Values estimated by a neural network for real and hypothetical materials.

AlH18C8S2N7 (P-1) | ML-r2SCAN+rVV10 | hole effective mass mh* 9 m₀
interface between silver (001) and calcium tungstate (112) | ML-r2SCAN+rVV10 with HSE06 band edges | n-type Schottky barrier height 1.2 eV
Mg (Im-3m), dilute solid solution of carbon | ML-DFT-r2SCAN | solution energy relative to the elemental solute 1.7 eV
Bi4Ca3O9 (P2_1/m) | ML-r2SCAN+rVV10 | incompressibility 51 GPa
CuO6Zn3 (R3), neutral V_O center, O-rich | ML-DFT-r2SCAN | formation energy E_f 0.0 eV
film of Ni3Ta on amorphous alumina | ML-DFT-r2SCAN (remark: a learned potential made the glass; this method failed a lab check) | effective metal work function 4.2 eV
non-crystalline (HfO2)0.7(TiO2)0.17(BaO)0.13 | ML-r2SCAN+rVV10 (remark: a learned potential made the glass) | formation energy E_f -3.6 eV atom⁻¹
Al2Si2BiBrO8 (P3) | ML-DFT-r2SCAN | high-frequency dielectric constant ε∞ (r2SCAN) 3.0
CoCuNi2 (R3m), (01-18) surface | ML-DFT-r2SCAN | work function 4.8 eV
InZrTaN4 (C2/m), (20-1) surface, from the bulk band edges | ML-DFT-HSE06 | E_vac − E_VBM 5.5 eV
RbAu(IO3)4 (C2) | ML-DFT-r2SCAN | modulus of rigidity (G) 14 GPa
zirconium silicon sulfide/ML lead iodide contact | ML-r2SCAN+rVV10 with HSE06 band edges (remark: this method failed a lab check) | n-type Schottky barrier height 0.6 eV